Machine-learning estimates for real and hypothetical materials.

According to ML-r²SCAN, Zr4GaAl2 in #63 has an electron-phonon resistivity at 300 K of 77 uOhm cm.
According to ML-GGA-PBEsol, Zr9Mn2Fe4Pd2Au in #71 has an electron-phonon resistivity at 300 K of 43 uOhm cm.
At the ML-PBEsol + spin-orbit coupling level, ZrGa3 in #139 shows an electron-phonon resistivity at 300 K of 13 uOhm cm.
According to ML-r²SCAN, CuNiTe in C2/m has an electron-phonon resistivity at 300 K of 28 uOhm cm.
At the ML-r²SCAN level, RbBa5 in P6/mmm shows an electron-phonon resistivity at 300 K of 67 uOhm cm.
At the ML-r²SCAN level, Mn2AlSi2C4 in P4/mmm shows an electron-phonon resistivity at 300 K of 29 uOhm cm.
At the ML-r²SCAN level, Sc3PbS2 in #187 shows an electron-phonon resistivity at 300 K of 36 uOhm cm.
At the ML-PBEsol + spin-orbit coupling level, YMg2Sn in #225 shows an electron-phonon resistivity at 300 K of 18 uOhm cm.
At the ML-r²SCAN level, Ni7Al12 in #2 shows an electron-phonon resistivity at 300 K of 10 uOhm cm.
According to ML-r²SCAN, Ti4Nb12Ge3N9 in #63 has an electron-phonon resistivity at 300 K of 80 uOhm cm.
According to ML-r²SCAN, La2Mg3Ni2Zn in #8 has an electron-phonon resistivity at 300 K of 63 uOhm cm.
According to ML-GGA-PBEsol, Zr2Fe3Ge in #194 has an electron-phonon resistivity at 300 K of 47 uOhm cm.
At the ML-r²SCAN level, TiCd in #123 shows an electron-phonon resistivity at 300 K of 19 uOhm cm.
According to ML-GGA-PBEsol, LiLaZr5Ga2Hg4 in #225 has an electron-phonon resistivity at 300 K of 97 uOhm cm.
At the ML-r²SCAN level, P5Bi2Te in #8 shows an electron-phonon resistivity at 300 K of 61 uOhm cm.
At the ML-GGA-PBEsol level, Sc2SnO in #62 shows an electron-phonon resistivity at 300 K of 67 uOhm cm.
According to ML-r²SCAN, Sr4FeAs12Pt3 in #107 has an electron-phonon resistivity at 300 K of 72 uOhm cm.
At the ML-r²SCAN level, Co3Cu in #166 shows an electron-phonon resistivity at 300 K of 3.8 uOhm cm.
At the ML-PBEsol + spin-orbit coupling level, HfZr2Pd in #99 shows an electron-phonon resistivity at 300 K of 32 uOhm cm.
According to ML-r²SCAN, Hf8InS4 in #87 has an electron-phonon resistivity at 300 K of 70 uOhm cm.
According to ML-PBEsol + spin-orbit coupling, Sc15Ge2Te7Se3 in #71 has an electron-phonon resistivity at 300 K of 89 uOhm cm.
At the ML-r²SCAN level, Zr12Sc4Cr2Te7 in #42 shows an electron-phonon resistivity at 300 K of 157 uOhm cm.
At the ML-GGA-PBEsol level, Ag5Se in #65 shows an electron-phonon resistivity at 300 K of 13 uOhm cm.
According to ML-r²SCAN, CaTh3Zr6P7 in Pmn21 has an electron-phonon resistivity at 300 K of 73 uOhm cm.